Calculated results with some random noise added

Crystal  Space group  Case  Method  Remark  Result
hexagonal GaN  -  substitutional Cd on the Ga sublattice  approximate HSE06  -  transition level above valence band (0/-1) 0.63 eV
ZrO2  -  diffusing Ca interstitials, q = +2, monoclinic  approximate r2SCAN  -  energy barrier for diffusion (excluding formation) (within the (-1 0 2) plane) 2.66 eV
HfZrO4  Pc  Sc_Hf substitutional defect directly beside a single O vacancy, an ordered alloy  approximate HSE06  -  energy released by the reaction Sc_Hf(-1) + v_O(-2) → Sc_Hf–v_O(-3) -0.77 eV
zinc-blende GaAs  F-43m  nearest-neighbour pair of substitutional In on the Ga site and Zn occupying one Ga site  approximate HSE06  -  binding energy (positive if they attract) (Fermi level at mid-gap) 0.19 eV
β-Ga2O3  C2/m  first-neighbour pair formed by substitutional S on the O site and Mg occupying one Ga site  approximate HSE06  Mg_Ga–S_O(+5) has rearranged away from the named sites; Mg_Ga–S_O(+5) may not be converged; S_O(+4) may not be converged; the host may rearrange around S_O(+4)  binding energy of the +5 complex 3.42 eV
wurtzite AlN  -  Zr_Al substitutional defect adjacent to a vacancy on the Al sublattice  approximate HSE06  v_Al can rearrange into a lower defect  binding energy of the pair in charge state +1 0.52 eV
monoclinic HfO2  P21/c  magnesium on the hafnium site  approximate HSE06  the host may rearrange around Mg_Hf(+2); the host may rearrange around Mg_Hf(+1)  +2/+1 thermodynamic level (from VBM) -0.27 eV
rhombohedral LaAlO3  -  Mg_Al-Sr_La pair  approximate HSE06  the host may rearrange around Mg_Al–Sr_La(+1)  stabilization energy of the pair in Mg_Al(+1) + Sr_La(0) → Mg_Al–Sr_La(+1) 0.61 eV
Al2O3  R-3c  interstitial C atoms, q = +4, corundum  approximate r2SCAN  r2SCAN's barrier changed by +0.65 eV from the smaller supercell to the larger, so it may not be converged in the cell's size  migration barrier (in all three dimensions) 4.16 eV
silicon  -  Bi on Si's site next to Bi on Si's site  approximate HSE06  -  transition level above valence band (+1/0) 0.81 eV
hafnon (HfSiO4)  -  nitrogen substituting for oxygen beside lanthanum in place of one hafnium atom  approximate HSE06  the host may rearrange around La_Hf–N_O(+3)  binding energy of the complex formed via La_Hf(-1) + N_O(+4) → La_Hf–N_O(+3) 2.28 eV
bulk 2H-WS2  -  H_i-H_i complex  approximate HSE06  -  binding energy (positive if they attract) (between neutral defects) 3.35 eV
α-quartz SiO2  -  P substituting for Si  approximate HSE06  -  distance of the +1/-1 level below the conduction band 1.71 eV
β-Si3N4  -  nitrogen vacancy  approximate HSE06  -  thermodynamic +3/+1 level above the valence band 1.05 eV
rutile TiO2  -  diffusing C interstitials carrying total charge +4  approximate r2SCAN  -  migration enthalpy (along [0 0 1]) 0.87 eV
hexagonal La2O3  P-3m1  single H interstitial in the first coordination shell of a single H interstitial  approximate HSE06  -  binding energy (attraction positive) for H_i(-1) + H_i(+1) → H_i–H_i(0) 0.65 eV
4H-SiC  P63mc  extra, interstitial carbon atom  approximate HSE06  -  0/-1 level, VBM-referenced 2.59 eV
diamond-cubic Ge  -  complex of substitutional C on the Ge sublattice and a C_Ge substitution  approximate HSE06  -  binding energy for C_Ge(0) + C_Ge(0) + e⁻ → C_Ge–C_Ge(-1) -0.58 eV
InGaZnO4  P2/m  Sn in place of one Ga atom paired with the Ga vacancy, an ordered alloy  approximate HSE06  the host may rearrange around Sn_Ga–v_Ga(+1); the host may rearrange around v_Ga(0); v_Ga can rearrange into a lower defect  association energy for Sn_Ga(+1) + v_Ga(0) → Sn_Ga–v_Ga(+1) 0.18 eV
fcc Ir  -  vacancy-mediated In_Ir (V_Ir partner)  approximate r2SCAN  -  migration barrier (in all three dimensions) 2.81 eV
cubic Sc2O3  Ia-3  vacancy on the O sublattice with F occupying one O site as its nearest neighbour  approximate HSE06  -  ε(+3/+2) above the valence band maximum 3.16 eV